Estimates, from a fitted model

# ML-estimated band gap [eV]; ML-estimated incompressibility [GPa]; ML-estimated rigidity modulus [GPa]; ML-estimated θ_D [K]; ML-estimated room-temperature thermal conductivity [W/(m K)]
K3CoC6N5.4As0.6 is 4.08 22 10.3 240 1.46
RbAg2Sb is 0.85 27 10.1 140 0.86
Rb2LiYCl6 is 7.24 22 11.5 220 0.87
orthorhombic AgBaTe3Tm (Cmcm) is 1.45 38 20.3 170 0.80
In2Bi6SO15 is 3.16 67 30.4 260 1.03
PbHgGeSe4 is 1.55 32 15.2 160 0.426
P2S6SbY is 2.16 27 15.0 230 1.42
InCl3 is 5.10 13 7.8 170 1.69